README: all listed values are machine-learned estimates of what the stated method would give and should not be cited as calculations or measurements. Some random noise has been added.

As for substitutional Li on the Ge site as a nearest neighbour of the Cu interstitial in SiGe, ordered as zinc blende (the real alloy is random), the pair binding strength (energy by which the neutral pair lies below its separate neutral constituents) with ML-estimated HSE06 comes out at about 3.3 eV.
We report the ML-estimated r2SCAN relaxed adhesion energy (work per area to split the interface, minimized over which surface keeps the impurity) for Pb(001) on YF3(001) (β-YF3 structure) with an amount of Mg equivalent to 1.50 ML where the two meet (remark: not checked against measurements) as 0.7 J/m2.
For the Cl_S substitutional defect immediately neighbouring a single Cl atom replacing S in bulk 2H-MoS2, the pair binding strength (energy by which the neutral pair lies below its separate neutral constituents) at the ML-estimated HSE06 level of theory is 0.04 eV.
With ML-estimated r2SCAN+rVV10, the relaxed work of separation (cost per unit area of detaching the film, with the impurity on the more favourable face) for rock salt-type TaN(110) covered first with N impurities at 9.8e14 cm⁻² and then with Sn(100) (remark: this method has passed no lab check, and failed one on pairs that react) is 0.2 J/m².
In ML-estimated HSE06, the defect-pair binding energy (all species neutral, positive for attraction) associated with Ge at a site normally held by Al directly beside a single Si atom replacing As in zinc-blende AlAs is 2.0 eV.
Based on ML-estimated HSE06, the neutral-pair binding energy (positive when the pair is more stable than its separate neutral parts) for F substituting for N paired with Ru occupying one B site at nearest-neighbour distance in cubic BN is estimated at 0.4 eV.
ML-estimated r2SCAN+rVV10 | LaScO3(001) (orthorhombic perovskite structure) coated with Rh(111), with 1.1e15 atoms/cm² of N at the boundary (remark: this method failed a lab check: a work of adhesion's change between two substrates) | relaxed interfacial work of separation | 0.6 J/m2
